Properties predicted by machine learning for known or invented materials (not first-principles results):

[ML-r2SCAN+rVV10] BaMg₂As₂ (0001)/PbF₂ (111), lattice match 2 (remark: this method failed a lab check): W_sep = 0.90 J/m^2
[an ML model of a dielectric-dependent hybrid + SOC] β-(Al₀.₆₂₅Ga₀.₃₇₅)₂O₃/β-Ga₂O₃ heterostructure, (2̄01) orientation, at the in-plane lattice constant of β-Al₁.₅Ga₀.₅O₃ (remark: this method failed a lab check): band offset VBM(β-Al₁.₂₅Ga₀.₇₅O₃) − VBM(β-Ga₂O₃) = -0.32 eV
[ML-DFT-r2SCAN] a-Al₀.₄₇Sr₀.₂₄Si₀.₂₁Y₀.₀₈O₁.₄₈₅ (remark: a learned potential made the glass): ΔEf = -3.22 eV/atom
[ML-DFT-r2SCAN] intermetallic PtIn₄ [I4/mmm, No. 139]: estimated VBM–CBM gap = 0.00 eV
[ML-DFT-r2SCAN] Rh5Ni4 [I4/mmm], (112) surface: ΔE_H* (r2SCAN) = -0.65 eV
[ML-DFT-r2SCAN] Hf3C2As [P63/mmc]: plasma energy = 4.45 eV
[an ML model of a learned potential] amorphous Si70La22Y8 oxynitride with 35% N: ρ = 3.88 g cm⁻³
[ML-r2SCAN+rVV10] a-La₀.₅₁Ta₀.₃₃Zr₀.₁₆OxNy (N/(N+O) = 0.95) (remark: a learned potential made the glass): E-modulus = 98 GPa
[ML-r2SCAN+rVV10] ferroelectric orthorhombic ZrO₂ (100)/SrSnO₃ (001) (remark: this method failed a lab check): W_sep = 2.71 J/m^2
[ML-DFT-r2SCAN] Lu7YO12 [Cm]: mh = 4.1 mₑ
[ML-r2SCAN+rVV10] amorphous O91H9 at 2.559 g/cm³ (remark: a learned potential made the glass): energy of formation = -0.38 eV/atom
[ML-r2SCAN+rVV10 with HSE06 band edges] ScSi (010)/Ga₄S₃ (010) (Pnnm) (remark: this method failed a lab check): n-type Schottky barrier = 0.46 eV
[ML-r2SCAN+rVV10] Y(CH₃)₂(BH₄)₂ [Pbcn, No. 60], (001) surface, from the bulk band edges: VBM depth below vacuum = 6.29 eV
[an ML model of a dielectric-dependent hybrid + SOC] LaLuO₃/Sr₀.₅Pb₀.₅SnO₃ heterostructure, (001) orientation, at the in-plane lattice constant of AgTaO₃ (remark: this method failed a lab check): band offset VBM(LaLuO₃) − VBM(Sr₀.₅Pb₀.₅SnO₃) = 0.07 eV
[ML-r2SCAN+rVV10] TiIn₂Te₂ bilayer (remark: this method failed a lab check): work of separation W_sep = 0.352 J/m^2
[ML-r2SCAN+rVV10] BaCu3NbO5 [C2/m], (001) surface: specific surface energy = 0.78 J/m^2